The numbers that follow are not calculations or measurements: all are machine-learned estimates of what the specified method would give. Some random noise has been added.

Density functional theory with estimated r2SCAN puts the work of adhesion (energy per area to part the interface into relaxed surfaces, leaving the impurity where the energy is lower) for Mo(110) on HfO2(100) (polar orthorhombic hafnia structure) with F at a coverage of 0.82 ML where the two meet (remark: not checked against measurements) at 0.7 J/m².
In estimated HSE06, the binding energy of the added interstitial associated with the complex formed when F at an interstitial site joins the vacancy-centred MgV cluster in Ge (Fd-3m) (remark: all defects neutral) is about 1.9 eV.
For substitutional Cr next to the W_Si substitutional defect in Si, the association energy (energy released on pairing, with all species neutral) expected from estimated HSE06 is 1.76 eV.
Estimated r2SCAN predicts the bulk-to-interface segregation energy for substitutional Al on the Si site at the Si(001) face beneath a layer of WSi2 (MoSi2 type) (remark: an idealized interface) to be -1.22 eV.
At the estimated HSE06 level, the neutral-pair binding energy for the first-neighbour pair formed by Zr at an interstitial site and Zr at a site normally held by Ge in SiGe (F-43m) is 1.5 eV.
